Output of a DFT surrogate for possibly hypothetical materials.

quadruple perovskite Fe4Cu3PrO12 / ML-r2SCAN+U and HSE06 / electronic permittivity: 7.55
FeOF (Pmn2_1) / ML-r2SCAN+U and HSE06 / electronic permittivity: 4.08
W7Ti7La2O38 (Pc) / ML-HSE06 / electronic permittivity: 4.59
Zn2CdSe3 (P63/m) / ML-r2SCAN and r2SCAN+rVV10 / electronic permittivity: 6.26
NaBiSe2O8 (C2/m) / ML-LDA / electronic permittivity: 3.41
Zn(FSO3)2·2H2O (P21/c) / ML-r2SCAN and r2SCAN+rVV10 / electronic permittivity: 2.31
Ag2Te2AsP (Pca2_1) / ML-r2SCAN / electronic permittivity: 13.8
Sn2BaO3 (Pcca) / ML-r2SCAN / electronic permittivity by r2SCAN: 4.71
BiPS3 (Ima2) / ML-HSE06 / electronic permittivity: 7.65
TeCl (C2/m) / ML-HSE06 / electronic permittivity: 7.49
Mg2SiSe4 (I-4) / ML-r2SCAN / electronic permittivity by r2SCAN: 5.02
CuCa2O3 (Immm) / ML-HSE06 / electronic permittivity: 4.22
Cs2UO2F4 (C2/m) / ML-r2SCAN / electronic permittivity by r2SCAN: 2.48
RhAgS2 (R-3m) / ML-r2SCAN / electronic permittivity: 11.8
FeIn2GaO6 (R3) / ML-r2SCAN+U and HSE06 / electronic permittivity: 4.48
HfScLaBaO6 (R3) / ML-r2SCAN / electronic permittivity: 4.50
rock salt SrPo / ML-r2SCAN and r2SCAN+rVV10 / electronic permittivity: 6.17
Pt2PdCoO6 (Cmmm) / ML-HSE06 / electronic permittivity: 7.37
H2Sn2O3 (I213) / ML-r2SCAN / electronic permittivity: 4.42
ThLaCaB3N6 (P-1) / ML-r2SCAN and r2SCAN+rVV10 / electronic permittivity: 5.61
Sn2V2Ca5SrBr7 (C2) / ML-HSE06, on the structure from r2SCANh / electronic permittivity in HSE06: 5.54
Au4BeMgSe4S4 (Cmce) / ML-r2SCAN / electronic permittivity by r2SCAN: 7.81
RbTh2P3O12 (C2/c) / ML-HSE06 / electronic permittivity: 3.02
SrBOF3 (P2_1/c) / ML-r2SCAN / electronic permittivity: 2.32
Rb2SiSe3 (C2/m) / ML-HSE06 / electronic permittivity: 3.67
WBi3TaO10 (R3) / ML-HSE06 / electronic permittivity: 5.40
W2SrBaO2N4 (Pc) / ML-r2SCAN / electronic permittivity: 7.46
Cd5KAs3Cl2O15 (P2_1) / ML-HSE06 / electronic permittivity: 3.01
Mo10Li2Na3O20 (Pc) / ML-HSE06, on the structure from r2SCAN+U / electronic permittivity: 5.91
Ca3Fe2W6O18 (R-3c) / ML-HSE06 / electronic permittivity: 5.37
IrTiSb (F-43m) / ML-r2SCAN / electronic permittivity: 16.3
GeTe2 (I-4) / ML-r2SCAN / electronic permittivity by r2SCAN: 10.5